A fitted model's guesses for known or invented materials.

According to ML-DFT (r2SCAN), 83.5La2O3·16.5MgO glass (remark: a learned potential made the glass) has a total dielectric constant (electronic + ionic) of 26.2.

At the ML-DFT (r2SCAN) level, Al0.4La0.31Si0.22Ca0.07O1.205N0.247 glass (remark: a learned potential made the glass) shows a total dielectric constant (electronic + ionic) of 13.8.